# Surrogate-model predictions for materials that may not exist

Formula	Symmetry	Method	Modulus of rigidity (G) [GPa]
monoclinic W3Al2Si4 (tungsten aluminum silicide)	C2, monoclinic	ML-r²SCAN	153